Machine-learned estimates follow: all values approximate what the named method would give, and none is a calculation or measurement. Some random noise has been added.

If surrogate HSE is used for the vacancy-Ni pair (Va_N–Ni_i) in h-BN, the resulting binding energy (neutral defects, energy cost of separating the pair) is about 5.0 eV.
The bulk-to-interface segregation energy that surrogate r²SCAN assigns to the Hf (hcp)/Ge(100) interface with substitutional indium on the Ge site (remark: an idealized interface) is about -0.69 eV.
Evaluating the segregation energy per atom (most stable interface position minus a position inside the semiconductor) for zirconium at an interstitial site at the boundary between Ge(110) and a film of Ir₂Si (remark: an idealized interface) with surrogate r²SCAN gives about -3.3 eV.
The pairing energy for neutral pair from neutral constituents (positive means attraction) that surrogate HSE assigns to nickel replacing titanium next to a sodium interstitial in antiferrodistortive strontium titanate is 3.1 eV.
If you need the Eb (neutral pair from neutral constituents, energy released on pairing) for the vacancy-La pair (V_O–La_Y) in cubic yttrium oxide, surrogate HSE gives 0.4 eV.
The surrogate HSE number for the binding energy (positive if they attract) (between neutral defects) of the Sb_Hf-Sn_Hf complex in HfSiO₄ (hafnium(IV) silicate) (I4₁/amd) is about 0.8 eV.
The Eb (neutral pair from neutral constituents, positive if bound) for a pair made of hafnium-site vanadium and hafnium-site gold in ferroelectric orthorhombic HfO2, according to surrogate HSE, is about 4.3 eV.
In this work, the work of separation (relaxed separated slabs minus the joined interface, per unit area, with the impurity on its preferred side) for Ti-terminated 211 MAX-type Ti₂AlN(0001) covered first with chlorine impurities at 9.1e14 cm⁻² and then with Mg(0001) (remark: not checked against measurements) at the surrogate r²SCAN level is about 0.1 J m⁻².
With exchange and correlation described by surrogate r²SCAN, the dopant segregation energy for phosphorus occupying one Si site sitting between the Ta film and the SiGe(110) surface (remark: an idealized interface) is -1.5 eV.
Here the complex binding energy (neutral defects, > 0 is attractive) for a pair made of carbon incorporated on the sulfur sublattice and hydrogen at an interstitial site (C(S)–H(i)) in 2H-MoS2 (P63/mmc) is given by surrogate HSE as 3.2 eV.
